Estimated by a model fitted to DFT

Task: estimate the ML-predicted r²SCAN+rVV10 result for Pnma YScO₃(001) with a Pnma Sb₂Se₃(100) overlayer.
Answer: W_sep 0.63 J m-2

Task: estimate the ML-predicted r²SCAN+rVV10 result for P6₃/mmc Hf(101̄1) with a P2₁/c Co₂Al₉(101) overlayer.
Answer: W_sep 3.77 J m-2

Q: What does ML-predicted r²SCAN+rVV10 give for P6₃/mmc Mg(101̄1) with a P6₃/mmc Tb(0001) overlayer?
A: The W_sep is 1.88 J m-2.

Task: estimate the ML-predicted r²SCAN+rVV10 result for Cmcm ScSi(010) on P21/m NbSe3(10-1).
Answer: W_sep 1.33 J m-2

Q: What does ML-predicted r²SCAN+rVV10 give for Fm3̄m HfN(100) with a P4/nmm Ta₂Se(001) overlayer?
A: The W_sep is 1.18 J m-2.

Q: What does ML-predicted r²SCAN+rVV10 give for Pm-3m LuMg(111) on R-3m KErTe2(0001) (remark: this method failed a lab check: work of separation)?
A: The W_sep is 0.74 J m-2.

Q: What does ML-predicted r²SCAN+rVV10 give for P6₃mc BeO(112̄0) with a Cmcm Nb₂B₃(010) overlayer (remark: this method failed a lab check: work of separation)?
A: The W_sep is 1.91 J m-2.

Task: estimate the ML-predicted r²SCAN+rVV10 result for Ia3̄ Dy₂O₃(110) with a Pnma LaGaO₃(001) overlayer.
Answer: W_sep 1.78 J m-2

Q: What does ML-predicted r²SCAN+rVV10 give for R3̄m AgScO₂(112̄0) with a P6̄m2 NbN(101̄2) overlayer (remark: this method failed a lab check: work of separation)?
A: The W_sep is 2.77 J m-2.

Task: estimate the ML-predicted r²SCAN+rVV10 result for P6̄m2 NbN(101̄0) with an I4/mcm Ta₂B(101) overlayer.
Answer: W_sep 3.97 J m-2

Q: What does ML-predicted r²SCAN+rVV10 give for P6₃/mmc MgMoN₂(101̄0) with an I4/mcm Ta₂Si(112) overlayer (remark: this method failed a lab check: work of separation)?
A: The W_sep is 2.78 J m-2.

Q: What does ML-predicted r²SCAN+rVV10 give for Pm3̄m K₃OI(100) with a Pm3̄n Mo₃Ge(100) overlayer (remark: this method failed a lab check: work of separation)?
A: The W_sep is 1.59 J m-2.

Q: What does ML-predicted r²SCAN+rVV10 give for Fd-3m HfMo2(111) on P2/c InTaO4(010) (remark: this method failed a lab check: work of separation)?
A: The W_sep is 3.02 J m-2.

Q: What does ML-predicted r²SCAN+rVV10 give for Pbam Ru₅Si₃(010) with a Fm3̄m Pt(110) overlayer?
A: The W_sep is 4.48 J m-2.

Task: estimate the ML-predicted r²SCAN+rVV10 result for R3m NiS(022̄1) with a Fm3̄m Pd(111) overlayer.
Answer: W_sep 2.5 J m-2

Task: estimate the ML-predicted r²SCAN+rVV10 result for Pnma Sr₃GeO(100) with a Pnma TiSi(110) overlayer (remark: this method failed a lab check: work of separation).
Answer: W_sep 1.65 J m-2